Output of a DFT surrogate for possibly hypothetical materials (not first-principles results):

With ML-DFT (r2SCAN), we obtain for Pd2HfGe (space group Cmcm) an ε2^inter(0.5 eV) of 28.0. With ML-DFT (r2SCAN), we obtain for trigonal Y3C13N3 (space group P-31m) an ε2^inter(3 eV) of 1.31. Calculations on Zr3SiO8 (space group P-43m) with ML-DD-r2SCANH with spin-orbit coupling yield an energy by which the lowest direct gap exceeds the band gap with the DD-r2SCANH functional of 0.036 eV. Calculations on rhombohedral Ca28La2Al7Ge2Pt15 (space group R-3m) with ML-DFT (r2SCAN) yield an unscreened intraband plasma energy of 1.62 eV.